Machine-learning estimates, not calculations

Formula	Space group	System	Functional	Result
4H-SiC	-	-1 state of Na(Si) diffusing via V(Si)	ML-predicted r2SCAN	long-range migration barrier 4.15 eV
ZnO	-	Fe in interstitial configuration, q = +1, wurtzite	ML-predicted HSE06	long-range migration barrier 0.48 eV
GaP	-	As_P–V_P pair with charge +1, zinc-blende	ML-HSE06	migration enthalpy 2.83 eV
ZnS	F-43m	Pt migration by the interstitial mechanism, zinc-blende, charge +1	ML-estimated r2SCAN	energy barrier for diffusion (excluding formation) 0.47 eV
La2O3	P-3m1	P migration by the vacancy mechanism, hexagonal, on O's site, paired with a vacancy of O, charge -1	ML-estimated r2SCAN	migration barrier 2.7 eV
polar orthorhombic HfO2	-	0 state of Fe(i)	ML-estimated HSE06	diffusion barrier 1.45 eV
GaSb	F-43m	Ni hopping via vacancies, zinc-blende, on Ga's site, paired with a vacancy of Ga, charge +1	estimated HSE06	long-range migration barrier 1.34 eV
ZrO2	-	+6 state of interstitially diffusing Te, monoclinic	ML-predicted r2SCAN	migration barrier 2.62 eV
TiO2	I41/amd	Mo migration by the interstitial mechanism, anatase, charge +2	ML-predicted HSE06	long-range migration barrier 1.58 eV